Estimates, from a fitted model

# ML-estimated bandgap [eV]; ML-estimated Debye temperature [kelvins]; ML-estimated highest phonon frequency [cm⁻¹]
Fe₄P₆N₁₂O, 2.70 650 1200
monoclinic K₁.₉Rb₀.₁ZrSi₂O₇ (#14), 6.23 490 1100
trigonal FeSb₄Te₇ (#164), 0.31 170 170
Sn0.08Pb0.92S, 0.47 200 99
NiScO₃, 0.68 590 620
EuMn3HgBi12Se23, 0.56 170 190
K4SnS4, 2.87 200 350
Cs0.2K0.8O2, 1.79 210 1200
RbIn0.2Lu0.8As2O7, 4.77 320 990
Sn₀.₉₉TeMn₀.₀₁, 0.22 200 44
CuRhSn₀.₀₃Ge₀.₉₇S₄, 1.03 330 410
YCr₄InS₈, 0.98 330 400
Cs₂CuI₀.₀₈Cl₃.₉₂, 1.96 130 330
Ag₂MoS₄, 1.81 180 490
Ca₀.₂₅Ba₀.₇₅O, 4.32 320 310
BrFe₂NdO₄, 1.72 350 670
Ga₀.₉₄In₀.₀₆N, 3.03 600 700
As₃.₈₄Bi₀.₁₆S₃, 1.90 180 400
Co₀.₉Mn₀.₁O, 2.87 500 490
triclinic VZn₁.₈Cd₀.₂BiO₆ (#2), 2.48 320 880
monoclinic Rb₂SiAl₂Se₆ (#9), 3.17 180 510
Cd3Te2Mo0.97Nb0.03O10, 3.80 260 860
Cs₃Bi₁.₂₅Sb₀.₇₅Cl₉, 2.84 150 310
Sn₀.₈Mn₀.₂S₂, 1.75 250 360